Mg₂GeSe₄ in Pnma, neutral selenium-site vacancy, Se-rich growth conditions
functional: ML-r2SCAN+rVV10
formation energy: 1.79 eV

Hf₂Zr₂GeP₄Ir in C2/m, neutral iridium-site vacancy, Ir-rich growth conditions
functional: ML-DFT-r2SCAN
formation energy: 1.37 eV

Pt₂AuZn₅ in I4/mmm, neutral gold-site vacancy, Au-rich growth conditions
functional: ML-DFT-r2SCAN
formation energy: 0.72 eV

Rb₂NiSe₃ in P2₁/m, neutral selenium-site vacancy, Se-rich growth conditions
functional: ML-DFT-r2SCAN
formation energy: 1.03 eV

LaFeSn3 in Pm-3n, neutral La vacancy, La-rich
functional: ML-DFT-r2SCAN
formation energy: 2.80 eV

Cu3AuO6 in Pnnm, neutral Cu vacancy, Cu-rich
functional: ML-DFT-r2SCAN
formation energy: 3.33 eV

barium orthothiosilicate in P2₁/m, neutral silicon-site vacancy, Si-rich growth conditions
functional: ML-r2SCAN+rVV10
formation energy: 4.94 eV

Fe₂InAs₃O₁₂ in P1, neutral arsenic-site vacancy, As-rich growth conditions
functional: ML-r2SCAN+U
formation energy: 8.41 eV

Mg₂RuGe in Fm-3m, neutral magnesium-site vacancy, Mg-rich growth conditions
functional: ML-r2SCAN+rVV10
formation energy: -0.10 eV

KNaSe₃ in Cmc2₁, neutral selenium-site vacancy, Se-rich growth conditions
functional: ML-r2SCAN+rVV10
formation energy: 0.60 eV

Cs₄SrSn₃S₉ in R3, neutral sulfur-site vacancy, S-rich growth conditions
functional: ML-r2SCAN+rVV10
formation energy: 1.43 eV

PdNi₅Al₂ in Pbam, neutral aluminum-site vacancy, Al-rich growth conditions
functional: ML-DFT-r2SCAN
formation energy: 3.44 eV

ordered Sr₃In₀.₅Ga₀.₅ in I4/mmm, neutral indium-site vacancy, In-rich growth conditions
functional: ML-DFT-r2SCAN
formation energy: 1.25 eV

InBi(BO₃)₂ in R-3, neutral oxygen-site vacancy, O-rich growth conditions
functional: ML-DFT-r2SCAN
formation energy: 5.50 eV

Ag₂Cu₄Ta₂TeSe₇ in Cm, neutral selenium-site vacancy, Se-rich growth conditions
functional: ML-r2SCAN+rVV10
formation energy: 3.22 eV

Zr21In8Fe3C4 in R-3m, neutral C vacancy, C-rich
functional: ML-DFT-r2SCAN
formation energy: 2.43 eV

MnCu₃ in P4/mmm, neutral copper-site vacancy, Cu-rich growth conditions
functional: ML-DFT-r2SCAN
formation energy: 1.05 eV

Pt₄Bi₃GaO₁₄ in R-3m, neutral oxygen-site vacancy, O-rich growth conditions
functional: ML-DFT-r2SCAN
formation energy: 1.97 eV

lanthanum pyrosilicate in P2₁/c, neutral oxygen-site vacancy, O-rich growth conditions
functional: ML-DFT-r2SCAN
formation energy: 5.72 eV

Be₂GeS₄ in I-4, neutral sulfur-site vacancy, S-rich growth conditions
functional: ML-r2SCAN+rVV10
formation energy: 2.44 eV

MgZnBe₄N₄ in C2/m, neutral magnesium-site vacancy, Mg-rich growth conditions
functional: ML-DFT-r2SCAN
formation energy: 5.03 eV

La₄Cu in Cmce, neutral lanthanum-site vacancy, La-rich growth conditions
functional: ML-r2SCAN+rVV10
formation energy: 1.48 eV

Bi₁₀Te₃ in R-3m, neutral bismuth-site vacancy, Bi-rich growth conditions
functional: ML-r2SCAN+rVV10
formation energy: 0.71 eV

AgZr₄Se₈ in F-43m, neutral selenium-site vacancy, Se-rich growth conditions
functional: ML-DFT-r2SCAN
formation energy: 3.11 eV

LiBaGdS₃ in Cmcm, neutral sulfur-site vacancy, S-rich growth conditions
functional: ML-DFT-r2SCAN
formation energy: 4.66 eV

Na₆PbI₈ in R-3, neutral iodine-site vacancy, I-rich growth conditions
functional: ML-r2SCAN+rVV10
formation energy: 3.12 eV

ferroelectric orthorhombic zirconium oxide, neutral oxygen-site vacancy, O-rich growth conditions
functional: ML-DFT-r2SCAN
formation energy: 6.43 eV

NaRh₅P₃ in Pnma, neutral phosphorus-site vacancy, P-rich growth conditions
functional: ML-DFT-r2SCAN
formation energy: 3.30 eV

Zr in P63/mmc, neutral Zr vacancy, Zr-rich
functional: ML-DFT-r2SCAN
formation energy: 2.34 eV

MgMnAl2Ni28 in C2/m, neutral Ni vacancy, Ni-rich
functional: ML-DFT-r2SCAN
formation energy: 1.13 eV

Sr₁₃Nd₃Ca₈Ta₈O₄₈ in F-43m, neutral oxygen-site vacancy, O-rich growth conditions
functional: ML-DFT-r2SCAN
formation energy: -0.09 eV

La₄PdIn₃ in Pmm2, neutral palladium-site vacancy, Pd-rich growth conditions
functional: ML-DFT-r2SCAN
formation energy: 1.96 eV